ML-r²SCAN+rVV10 shifted to the HSE06 gap gives Ca7TeBr12 (R-3) a refractive index along the c axis at 589 nm of 1.86.

ML-r²SCAN+rVV10 shifted to the HSE06 gap predicts that Tl2TeF2Cl4 (I4/m) has a refractive index along the c axis at 589 nm of 2.22.

ML-r²SCAN shifted to the HSE06 gap + spin-orbit coupling predicts that Cs6Te2O (Amm2) has a refractive index along the c axis at 589 nm of 2.17.

ML-r²SCAN shifted to the HSE06 gap gives Zn2Mn4O3F6 (P21) a refractive index along the c axis at 589 nm of 1.72.

ML-r²SCAN+rVV10 shifted to the HSE06 gap gives Rb6Te2O (P-3m1) a refractive index along the c axis at 589 nm of 2.09.

ML-r²SCAN+rVV10 shifted to the HSE06 gap predicts that YCeH2N6 (P21/c) has a refractive index along the c axis at 589 nm of 2.84.

ML-r²SCAN+rVV10 shifted to the HSE06 gap predicts that UPb2BaS6 (R3) has a refractive index along the c axis at 589 nm of 3.00.

ML-r²SCAN+rVV10 shifted to the HSE06 gap predicts that C14H6CoRbI2O8 (I41/a) has a refractive index along the c axis at 589 nm of 1.86.

ML-r²SCAN+rVV10 shifted to the HSE06 gap gives YLa2Na3Se6 (C2/m) a refractive index along the c axis at 589 nm of 2.42.

ML-r²SCAN shifted to the HSE06 gap gives As3Fe3O7F (Pna21) a refractive index along the c axis at 589 nm of 1.96.

ML-r²SCAN+U shifted to the HSE06 gap predicts that CaBa3Sb2O9 (P-3m1) has a refractive index along the c axis at 589 nm of 2.00.

ML-r²SCAN shifted to the HSE06 gap gives CdBaPF (P4/nmm) a refractive index along the c axis at 589 nm of 2.71.